Within ML-r2SCAN+rVV10, glassy Ta$_{0.41}$La$_{0.27}$Zr$_{0.26}$Nb$_{0.06}$O$_{2.1}$ (remark: a learned potential made the glass) is found to have a mass density of 6.8 g cm⁻³. Within ML-r2SCAN+U and HSE06, AlV2Ni4P4SO20 (P-1) is found to have an electronic part of the relative permittivity (ε$_{el}$) of 3.3. an orthorhombic ZrPt$_5$Au$_2$(0 1 2) slab (Fmmm, orthorhombic) was studied in ML-DFT (r2SCAN), where its work function equals 5.1 eV. the β-In$_{0.5}$Ga$_{1.5}$O$_3$/β-AlIn$_{0.25}$Ga$_{0.75}$O$_3$ heterojunction grown on β-Ga$_2$O$_3$(010) was studied in an ML model of a dielectric-dependent hybrid + SOC (remark: this method failed a lab check), where its valence band offset of the first layer with respect to the second layer equals 0.1 eV. triclinic Ti$_2$Ni$_6$B (P1, triclinic) was studied in ML-DFT (r2SCAN), where its ΔH$_f$ equals -0.4 eV atom⁻¹. Within ML-r2SCAN+rVV10, Hg3SeS2 (C2) is found to have an effective hole mass of 1.0 m_e. Phosphorus vacancy hopping in cubic Ti$_7$SiP$_8$ (Fm$\bar{3}$m, cubic) (path: the easiest) was studied in ML-r2SCAN on a learned potential's paths, where its migration barrier E$_m$ equals 2.0 eV. a film of Pt$_5$Ga$_3$ on Ga$_2$AsSb(110) was studied in ML-r2SCAN with HSE06 band edges (remark: this method failed a lab check), where its n-SBH equals 0.2 eV. monoclinic CsLa$_5$Ti$_5$O$_{18}$ (Cm, monoclinic) was studied in ML-DFT-PBEsol, where its electronic part of the relative permittivity (ε$_{el}$) equals 5.6. LiZr2Cu6 (P6/mmm) was studied in ML-DFT (r2SCAN), where its plasma frequency equals 4.6 eV. Within ML-r2SCAN and r2SCAN+rVV10, Ga2TeSe2 (Cc) is found to have an electronic part of the relative permittivity (ε$_{el}$) of 7.9. Within ML-r2SCAN with HSE06 band edges, Ta5As4 on 4H-SiC(0001) (remark: this method failed a lab check) is found to have an n-SBH of 1.0 eV.